Values estimated by a neural network for possibly hypothetical materials:

ML-r2SCAN+rVV10 run on SnSb2(0001) surface (P-3m1) finished: work function = 4.53 eV